compound, symmetry, method, electron band mass [m0]
monoclinic WZnSr2O6, -, ML-r2SCAN meta-GGA, 2.29
C8H13N3O5, #4, ML-r2SCAN+rVV10, 9.6
Sn2Pr2O7 pyrochlore, -, "ML-r2SCAN, without spin-orbit coupling, over all directions", 0.36
GeTeSe2, #3, ML-r2SCAN+rVV10, 0.46
ZnAgB4C16N16, #12, ML-r2SCAN+rVV10, 15.2
IFeF6, #166, ML-r2SCAN+U, 4.2
SiGeH2N2, #160, ML-r2SCAN+rVV10, 0.56
Cs2RuCl6, Fm-3m, ML-r2SCAN+rVV10, 10.0
Sr5B3O9F, #20, ML-r2SCAN meta-GGA, 0.54
Na5H3Cl2, #12, ML-r2SCAN+rVV10, 0.70
Tl4Ba7Si2S17, #31, ML-r2SCAN+rVV10, 0.55
C8H17N3O4, #4, ML-r2SCAN+rVV10, 7.2
langbeinite (K2Mg2S3O12), -, ML-r2SCAN meta-GGA, 0.52
Al5CuTe4S4, #1, ML-r2SCAN+rVV10, 0.43
Rh2CaO4, #227, ML-r2SCAN meta-GGA, 0.98
PbAcSrIO3, #11, ML-r2SCAN+rVV10, 0.76
MnLi2F5, #8, ML-r2SCAN+U+rVV10, 9.9
MnPb3Ge5O14, #15, ML-r2SCAN meta-GGA, 0.54
SnCa2Se3, #164, ML-r2SCAN+rVV10, 0.36
SrCo2As2O8, #147, ML-r2SCAN+U, 0.51
InV9Mn2O23, #33, ML-r2SCAN+U, 9.8
MgRb2SiO4, #7, ML-r2SCAN meta-GGA, 0.44
C12H11HgI2N3O2, #2, ML-r2SCAN meta-GGA, 4.5
Al8Ga7ScAs8P8, #1, ML-r2SCAN meta-GGA, 0.62
ZnSeO3, #14, ML-r2SCAN meta-GGA, 1.40
Cr2InNa3Se6, #12, ML-r2SCAN+rVV10, 1.55
Hg2GeF6, #160, ML-r2SCAN+rVV10, 0.54
ScYTe2S2, #1, ML-r2SCAN meta-GGA, 0.51
Se2I3Br, #2, ML-r2SCAN+rVV10, 0.81
AgHoBaSe3, #63, ML-r2SCAN+rVV10, 0.63
NiCr2Zr3P6O24, #1, ML-r2SCAN+U, 28
La2Mo4O15, P-1, ML-r2SCAN meta-GGA, 11.0